formula  space group  system  functional  remark  result
amorphous Mg0.91Sc0.09OxNy (N/(N+O) = 0.2)  -  -  an ML model of a learned potential  -  ρ_mass 2.97 g cm⁻³
rhombohedral Ir3In4 (0001)  R-3m  -  ML-RPBE  -  C adsorption energy (RPBE) 2.99 eV
orthorhombic Lu2Mo3O12  Pba2  Br_{O} defect  ML-DFT-HSE06  further charges may be stable  (0/+) CTL above the VBM 3.85 eV
hexagonal Ba7Rh3  P63mc  -  ML-DFT-r2SCAN  -  bulk resistivity at room temperature 153 μΩ cm